monoclinic HfTe3 (001) deposited on rhombohedral Ba3As2O8 (0001); ML-r2SCAN+rVV10; shortest nearest-neighbor distance across the interface: 3.63 Å
Ca10AlGe8NbSi10O50 in P-1; ML-r2SCAN shifted to the HSE06 gap; direct absorption onset at α = 10 μm⁻¹: 6.22 eV
ordered Cs2Se0.5S0.5 in P4/mmm; ML-r2SCAN+rVV10 shifted to the HSE06 gap; direct absorption onset at α = 10 μm⁻¹: 3.68 eV
Na2CrTe3Se2 in P4/nmm; ML-r2SCAN+rVV10; density of states at the Fermi level: 0.242 per eV per atom